| crystal | symmetry | method | incompressibility [GPa] |
|---|---|---|---|
| CaGe3O4 | Cm | ML-r²SCAN+rVV10 | 43.4 |
| C3OV6 | R3 | ML-r²SCAN | 270 |
| H3Li2Pd | Cmcm | ML-r²SCAN | 53 |
| Mg2SiTe4 | I-4 | ML-r²SCAN | 27.9 |
| Bi2F4O | C2/c | ML-r²SCAN | 60 |
| La2PdRh3Y6 | C2/m | ML-r²SCAN | 56 |
| IrKSe2 | R-3m | ML-r²SCAN+rVV10 | 67 |
| C24H24CuN6O8S2 | P-1 | ML-r²SCAN+rVV10 | 17.0 |